Yb2O2Te (P-3m1, no. 164)
functional: ML-r²SCAN
mean phonon frequency: 216 cm-1

Sr16RuV7O32 (C2/m, no. 12)
functional: ML-r²SCAN+U
mean phonon frequency: 302 cm-1